- Mg2Mn3As2O2 in I4/mmm: ML-HSE06 estimated Eg 0.25 eV